Throughout this document, values are a machine-learned model's estimates of what the named functional would produce, not calculations or measurements. Some random noise has been added.

According to ML-r2SCAN, the relaxed separation work for rhenium diboride-type ReB2(10-10) covered first with 1.2e15 S atoms per square centimetre and then with Al(001) (remark: not checked against measurements) equals about 1.12 J/m².
The predicted work of separation (relaxed, with the impurity staying on whichever surface gives the lower energy) for Sb(0001) bonded to CuAl2-type W2B(101) with N impurities at 6.9e14 cm⁻² in between (remark: not checked against measurements), using ML-r2SCAN, is 0.13 J/m2.
The table lists the ML-r2SCAN+rVV10 separation energy per unit area (after relaxation, impurity kept on the side that minimizes the energy) for the interface between Ni(111) and MgGa2O4(001) (spinel structure) containing 7.9 atoms/nm² of Cl (remark: this method failed a lab check: a work of adhesion's change between two substrates) as 0.38 J/m2.
Using ML-r2SCAN, we find that the separation energy per unit area (after relaxation, impurity kept on the side that minimizes the energy) for Re-ended rhenium diboride-type ReB2(0001) coated with RuAl(110), with Cl at 0.19 monolayer coverage at the boundary (remark: not checked against measurements) is 1.4 J/m².
In ML-r2SCAN, the dopant segregation energy associated with S on a host lattice site located at the Ge(110)/NiSi (MnP type) boundary (remark: an idealized interface) is -2.54 eV.
The short answer is that the ML-HSE06 total cluster binding energy for the vacancy-centred Se2As2V cluster in Si (Fd-3m) (remark: all defects neutral) is about 9.0 eV.
Q: What is the ML-HSE06 interstitial-to-cluster binding energy for Si (Fd-3m) containing Li at an interstitial site attached to a complex of one vacancy and three Mg on adjoining lattice sites (remark: all defects neutral)? A: about 1.4 eV.
For the incremental binding energy (separate cluster and interstitial minus the combined complex, all neutral) for a complex of one vacancy and four Mg on adjoining lattice sites in Si (Fd-3m) with a single Ti interstitial attached, the ML-HSE06 value is 2.60 eV.
With the ML-r2SCAN functional, the best-site segregation energy for an extra Al atom between lattice sites at the plane of contact between HfGe2 and Si(001) (remark: an idealized interface) works out to about -1.5 eV.
Result for Re(0001)/tugarinovite-type MoO2(-101) with a sheet density of 1.4e15 Zr atoms per cm² between film and substrate (remark: this method has passed no lab check, and failed one on pairs that react), ML-r2SCAN+rVV10 level, work of separation: 4.7 J/m2.
Using ML-HSE06, we find that the neutral-pair binding energy for a defect pair in monolayer MoSe2 with the Li adatom next to a single B adatom is 1.2 eV.
ML-HSE06 puts the pairwise binding energy for Ti on the Sn sublattice and a single Cl interstitial in adjacent positions in the rutile SnO2 lattice (remark: all defects neutral) at 1.20 eV.
We report the ML-r2SCAN interfacial work of separation for the Ag(001)-on-Ta-ended 211 MAX-type Ta2AlC(0001) interface carrying 3.1e14 atoms/cm² of H (remark: not checked against measurements) as 2.25 J/m².
ML-r2SCAN | the Cd(0001)/Al-ended AlB2(0001) (aluminium diboride structure) junction incorporating 9.2 atoms/nm² of H (remark: not checked against measurements) | interfacial work of separation (both surfaces relaxed, impurity retained by the one that binds it more strongly) | about 0.7 J/m²
